Machine-learning estimates, not calculations

PdGe (111) (Pnma)/ZrS2 (0001) (P-3m1) / ML-r2SCAN+rVV10 (remark: this method failed a lab check: work of separation) / ideal work of separation: 0.89 J/m^2
Cu3Au (111)/HfSiO4 (100) stack / ML-r2SCAN+rVV10 (remark: this method failed a lab check: a work of adhesion's change between two substrates) / ideal work of separation: 0.77 J/m^2
BeSiN2 (010) (Pna21)/KI (110) (Fm-3m) / ML-r2SCAN+rVV10 / ideal work of separation: 0.43 J/m^2
Pa (101) (I4/mmm)/Al6Ge5 (10-11) (R-3c) / ML-r2SCAN+rVV10 (remark: this method failed a lab check: work of separation) / ideal work of separation: 2.88 J/m^2
Pd4S (110) (P-421c)/SrCuAs (0001) (P63/mmc) / ML-r2SCAN+rVV10 (remark: this method failed a lab check: work of separation) / ideal work of separation: 2.36 J/m^2
TiSi2 (111) (Fddd)/TaAs (001) (I41md) / ML-r2SCAN+rVV10 / ideal work of separation: 3.88 J/m^2
Fm-3m Pt(111) on Pm-3m CoAl(110) / ML-r2SCAN+rVV10 / ideal work of separation: 4.54 J/m^2
SrGa4 (112) (I4/mmm)/Ba3P4 (100) (Fdd2) / ML-r2SCAN+rVV10 (remark: this method failed a lab check: work of separation) / ideal work of separation: 0.99 J/m^2